ML estimates for possibly hypothetical materials (not simulated directly)

Calculations on CdSe in F-43m with ML-DFT-r2SCAN yield a mean linear CTE at room temperature of 4.1 ppm/K.

Calculations on NaCuSiSnTe₄ in P4mm with ML-r²SCAN+rVV10 yield a mean linear CTE at room temperature of 21.3 ppm/K.

With ML-DFT-r2SCAN, we obtain for C₄H₁₂N₁₂Na₂O₆ in C2/m a mean linear CTE at room temperature of 23.7 ppm/K.

Calculations on Li4Zn9 in P-3 with ML-r²SCAN, quasi-harmonic to first order yield a r²SCAN orientation-averaged coefficient of linear thermal expansion at room temperature of 25.9 ppm/K.

With ML-DFT-r2SCAN, we obtain for ScGaB in P-3m1 a mean linear CTE at room temperature of 11.2 ppm/K.

With ML-r²SCAN, quasi-harmonic to first order, we obtain for ZrSc₈MnSi₄N₁₈ in P1 a r²SCAN orientation-averaged coefficient of linear thermal expansion at room temperature of 5.6 ppm/K.

With ML-DFT-r2SCAN, we obtain for Mg₃Cd₉Se₈S₄ in P1 a mean linear CTE at room temperature of 4.7 ppm/K.

Calculations on Ru₃GaN in Pm3̄m with ML-DFT-r2SCAN yield a mean linear CTE at room temperature of 8.2 ppm/K.

Calculations on Sr₆BeHgGe₂N₈ in P1̄ with ML-DFT-r2SCAN yield a mean linear CTE at room temperature of 11.2 ppm/K.

Calculations on CoIrSn₂ in P3̄m1 with ML-r²SCAN, quasi-harmonic to first order yield a r²SCAN orientation-averaged coefficient of linear thermal expansion at room temperature of 10.5 ppm/K.

Calculations on HoWO4Br in P-1 with ML-r²SCAN, quasi-harmonic to first order yield a r²SCAN orientation-averaged coefficient of linear thermal expansion at room temperature of 8.9 ppm/K.

Calculations on ZrRhP in Pnma with ML-DFT-r2SCAN yield a mean linear CTE at room temperature of 8.5 ppm/K.

With ML-DFT-r2SCAN, we obtain for BaO in Pnnm a mean linear CTE at room temperature of 14.8 ppm/K.

With ML-DFT-r2SCAN, we obtain for Na₃Ta₂C₆ in C222 a mean linear CTE at room temperature of 14.5 ppm/K.

With ML-r²SCAN, quasi-harmonic to first order, we obtain for Mo5Cu4B8 in Immm a r²SCAN orientation-averaged coefficient of linear thermal expansion at room temperature of 7.1 ppm/K.

Calculations on RhNi₂Ga₅ in Immm with ML-r²SCAN, quasi-harmonic to first order yield a r²SCAN orientation-averaged coefficient of linear thermal expansion at room temperature of 14.0 ppm/K.

With ML-r²SCAN, quasi-harmonic to first order, we obtain for Mg₂BPN₄ in I4̄ a r²SCAN orientation-averaged coefficient of linear thermal expansion at room temperature of 4.0 ppm/K.

With ML-r²SCAN+rVV10, quasi-harmonic to first order, we obtain for AsGd₄Se₃ in I4/mmm a r²SCAN orientation-averaged coefficient of linear thermal expansion at room temperature of 11.0 ppm/K.

Calculations on Rh3CuP in Pm-3m with ML-r²SCAN, quasi-harmonic to first order yield a r²SCAN orientation-averaged coefficient of linear thermal expansion at room temperature of 10.0 ppm/K.

With ML-r²SCAN, quasi-harmonic to first order, we obtain for PtSnO₄ in P3₁21 a r²SCAN orientation-averaged coefficient of linear thermal expansion at room temperature of 5.3 ppm/K.

Calculations on AuTa2 in Pbca with ML-r²SCAN, quasi-harmonic to first order yield a r²SCAN orientation-averaged coefficient of linear thermal expansion at room temperature of 7.4 ppm/K.

Calculations on LaNb₄O₆ in P4/mmm with ML-DFT-r2SCAN yield a mean linear CTE at room temperature of 6.5 ppm/K.

Calculations on Al₃₆GaPd₂₁ in I4₁/amd with ML-DFT-r2SCAN yield a mean linear CTE at room temperature of 10.3 ppm/K.

Calculations on CuTaSe₂ in P6₃/mmc with ML-r²SCAN+rVV10, quasi-harmonic to first order yield a r²SCAN orientation-averaged coefficient of linear thermal expansion at room temperature of 8.8 ppm/K.